Estimates, from a fitted model

Columns: ML-estimated volume per atom [Å³]; ML-estimated bulk modulus [GPa]; ML-estimated thermal conductivity [W/(m K)]; ML-estimated Debye characteristic temperature [kelvin]
LaTeO3F 15.71 61 1.55 280
Hf5Zr4Fe28Ge4B2 13.34 166 10.1 410
Ba0.5Ca0.5MoO4 14.87 64 3.04 330
Pt₃Sc₄ 18.97 133 8.4 250
Cr₃Zn₂H₂₉N₇Br₇S₇ 13.44 20.3 1.22 260
GdPbBr₅ 32.0 21.6 0.448 130
Ir₃N 12.19 349 41.7 360
Rb₄GeSe₄ 35.5 16.0 0.64 140